ML estimates for possibly hypothetical materials (not first-principles results).

According to ML-r2SCAN, ZnFe2WO7 (I41/amd) has an estimated gap slope with log volume of 1.27 eV. At the ML-r2SCAN level, CaMn₂AsP (No. 107) shows an estimated gap slope with log volume of 2.63 eV. At the ML-r2SCAN level, the strontium palladium platinum sulfide Sr₂PdPtS₆ (No. 148) shows an estimated gap slope with log volume of 1.41 eV.